Surrogate-model predictions for possibly hypothetical materials (not calculations):

Q: What does ML-r2SCAN with hybrid band edges give for amorphous LuNbO4 on GaN (remark: a learned potential made the glass; this method failed a lab check)?
A: The electron barrier is 1.07 eV.

Task: estimate the ML-r2SCAN with hybrid band edges result for a Hf0.8Mg0.2O1.8/4H-SiC stack (remark: a learned potential made the glass; this method failed a lab check).
Answer: electron barrier 0.90 eV

Task: estimate the ML-r2SCAN with hybrid band edges result for a Fe0.8Hf0.2O1.6/SiGe stack (remark: a learned potential made the glass; this method failed a lab check).
Answer: electron barrier 0.98 eV

Q: What does ML-r2SCAN with hybrid band edges give for a La0.6Lu0.4O1.5/GaN stack (remark: a learned potential made the glass; this method failed a lab check)?
A: The electron barrier is 1.61 eV.

Task: estimate the ML-r2SCAN with hybrid band edges result for a Si0.7Al0.3O1.13N0.48/WS2 monolayer stack (remark: a learned potential made the glass; this method failed a lab check).
Answer: electron barrier 2.11 eV

Q: What does ML-r2SCAN with hybrid band edges give for a La0.9Ga0.1O1.09N0.27/4H-SiC stack (remark: a learned potential made the glass; this method failed a lab check)?
A: The electron barrier is -0.12 eV.

Q: What does ML-r2SCAN with hybrid band edges give for a Ge0.6Ca0.4O1.6/GaN stack (remark: a learned potential made the glass; this method failed a lab check)?
A: The electron barrier is 1.27 eV.

Task: estimate the ML-r2SCAN with hybrid band edges result for an YO0.6N0.6/4H-SiC stack (remark: a learned potential made the glass; this method failed a lab check).
Answer: electron barrier -0.67 eV